These calculated values have been blurred a little, so none is exact.

The approximate HSE06 + spin-orbit coupling value of the VBO (Al0.6875Ga0.3125As − GaAs) for the AlGaAs (Al fraction 0.6875)/GaAs heterojunction, coherently strained to (001)-oriented Al0.6875Ga0.3125As is -0.7 eV.
The predicted VBO (Al0.9375Ga0.0625As − Al0.3125Ga0.6875As) for the AlGaAs (Al fraction 0.9375)/AlGaAs (Al fraction 0.3125) heterojunction, coherently strained to (001)-oriented GaAs, using approximate HSE06 + spin-orbit coupling, is -0.5 eV.
Based on approximate HSE06 + spin-orbit coupling, the VBO (Si0.15625Ge0.84375 − Si0.34375Ge0.65625) for Si0.15625Ge0.84375/Si0.34375Ge0.65625 on Ge(001) is estimated at -0.16 eV.
Entry for the ZnSTe (Te fraction 0.8125)/AlAsSb (Sb fraction 0.4375) heterojunction, coherently strained to (110)-oriented InP: approximate HSE06 + spin-orbit coupling VBO (ZnS0.1875Te0.8125 − AlAs0.5625Sb0.4375) = about -0.01 eV.
Entry for the InPSb (Sb fraction 0.125)/InAlAs (In fraction 0.8125) heterojunction, coherently strained to (001)-oriented InP0.75Sb0.25: approximate HSE06 + spin-orbit coupling VBO (InP0.875Sb0.125 − In0.8125Al0.1875As) = about -0.2 eV.
For the VBO (Al0.5Ga0.5As − Al0.875Ga0.125As) of the AlGaAs (Al fraction 0.5)/AlGaAs (Al fraction 0.875) heterojunction, coherently strained to (110)-oriented GaAs, approximate HSE06 + spin-orbit coupling yields 0.30 eV.
The approximate HSE06 + spin-orbit coupling data give the VBO (ZnS0.5625Te0.4375 − Hg0.5Zn0.5S) for the ZnSTe (Te fraction 0.4375)/HgZnS (Hg fraction 0.5) heterojunction, coherently strained to (001)-oriented GaAs as about 0.50 eV.
If you need the VBO (Al0.5Ga0.5P − In0.125Al0.25Ga0.625P) for the AlGaP (Al fraction 0.5)/In0.125Al0.25Ga0.625P heterojunction, coherently strained to (110)-oriented GaP, approximate HSE06 + spin-orbit coupling gives about -0.3 eV.
In the case of In0.1875Al0.8125As0.125P0.875/AlP0.6875Sb0.3125 on GaAs(001), the VBO (In0.1875Al0.8125As0.125P0.875 − AlP0.6875Sb0.3125) from approximate HSE06 + spin-orbit coupling is about -0.7 eV.
In the case of the AlPSb (Sb fraction 0.9375)/AlGaSb (Al fraction 0.375) heterojunction, coherently strained to (110)-oriented GaSb, the VBO (AlP0.0625Sb0.9375 − Al0.375Ga0.625Sb) from approximate HSE06 + spin-orbit coupling is about -0.37 eV.
The entry for the InGaN (In fraction 0.1875)/InAlN (In fraction 0.0625) heterojunction, coherently strained to (0001)-oriented Al0.0625Ga0.9375N (remark: this method failed a lab check: barrier for holes) records the approximate HSE06 + spin-orbit coupling VBO (In0.1875Ga0.8125N − In0.0625Al0.9375N) as about 0.92 eV.
